Estimates for ideal, clean interfaces

| formula | method | remark | result |
|---|---|---|---|
| tetragonal NbP(001) deposited on cubic SrCl2(111) | estimated r2SCAN+rVV10 | this method failed a lab check: work of separation | work of interfacial separation 0.8 J m-2 |
| CsCl-type NdCd(111) deposited on β-Ta2N(11-2-1) | estimated r2SCAN+rVV10 | - | work of interfacial separation 2.77 J m-2 |
| hexagonal AuSn(0001) deposited on hexagonal Cr2AlC(0001) | estimated r2SCAN+rVV10 | - | work of interfacial separation 3.31 J m-2 |
| monoclinic TaAs2(20-1) deposited on trigonal BaMg2As2(10-11) | estimated r2SCAN+rVV10 | this method failed a lab check: work of separation | work of interfacial separation 0.82 J m-2 |
| orthorhombic Zr2Se(010) deposited on tetragonal CuInS2(101) | estimated r2SCAN+rVV10 | this method failed a lab check: work of separation | work of interfacial separation 2.28 J m-2 |
| orthorhombic CaAg(111) deposited on orthorhombic Sr2SnS4(010) | estimated r2SCAN+rVV10 | this method failed a lab check: work of separation | work of interfacial separation 1.04 J m-2 |
| B2 ErMg(100) deposited on orthorhombic LiC(011) | estimated r2SCAN+rVV10 | this method failed a lab check: work of separation | work of interfacial separation 1.34 J m-2 |
| cubic YZn(110) deposited on hexagonal Nb5N6(0001) | estimated r2SCAN+rVV10 | - | work of interfacial separation 2.39 J m-2 |
| cubic V3Sn(100) deposited on rhombohedral Ge4As2Te7(0001) | estimated r2SCAN+rVV10 | this method failed a lab check: work of separation | work of interfacial separation 2.21 J m-2 |
| tetragonal NbAs(001) deposited on tetragonal WO3(001) | estimated r2SCAN+rVV10 | this method failed a lab check: work of separation | work of interfacial separation 2.08 J m-2 |
| Fm-3m Pt(111) on P6222 TaGe2(10-11) | estimated r2SCAN+rVV10 | - | work of interfacial separation 3.9 J m-2 |
| Au(111) on top of TaB(101) | estimated r2SCAN+rVV10 | this method has passed no lab check, and failed one on pairs that react | work of separation (WoS) 2.88 J m-2 |
| Na(110) on top of TaSi2(11−21) | estimated r2SCAN+rVV10 | this method has passed no lab check, and failed one on pairs that react | work of separation (WoS) 1.29 J m-2 |
| cubic FeCo(110) deposited on orthorhombic CaCl2(100) | estimated r2SCAN+rVV10 | this method failed a lab check: work of separation | work of interfacial separation 0.73 J m-2 |
| Pm-3m Cu3Au(100) on Cmce Bi2TeO6(010) | estimated r2SCAN+rVV10 | this method failed a lab check: work of separation | work of interfacial separation 1.97 J m-2 |
| orthorhombic Co2Si(100) deposited on orthorhombic NiGe(001) | estimated r2SCAN+rVV10 | - | work of interfacial separation 3.64 J m-2 |